Rough figures, taken from calculations and perturbed at random

beta-Ga2O3, Fe_Ga-S_O complex / approximate HSE06 (remark: Fe_Ga–S_O(+5) may not be converged; Fe_Ga–S_O(+4) may not be converged; the host may rearrange around Fe_Ga–S_O(+5)) / thermodynamic +5/+4 level above the valence band 0.68 eV
silicon, first-neighbour pair formed by a single S atom replacing Si and one Al atom in place of a host Si atom / approximate HSE06 (remark: at or just beyond a band edge in HSE06) / (0/-1) level measured from the valence band maximum 1.14 eV
rhombohedral LaAlO3 in R-3c, O vacancy adjacent to Sr occupying one La site / approximate HSE06 / energy of the +1/0 transition above the valence band top 3.49 eV
zinc-blende ZnTe, N on Te's site next to interstitial H / approximate HSE06 (remark: the host may rearrange around N_Te–H_i(-2)) / energy of the 0/-2 transition above the valence band top 2.2 eV
bulk hexagonal BN, O_N-O_N pair / approximate HSE06 / ε(+2/+1) above the valence band maximum 2.8 eV
cubic Sc2O3 in Ia-3, N on O's site / approximate HSE06 / transition level above valence band (+2/0) 2.24 eV
wurtzite AlN, complex of the B-on-Al substitution and Zr on the Al sublattice at nearest-neighbour separation / approximate HSE06 / location of ε(0/-1) above the valence band edge 5.05 eV
MgO in Fm-3m, F_O substitution paired with a vacant Mg site / approximate HSE06 / energy of the +2/+1 transition above the valence band top -0.1 eV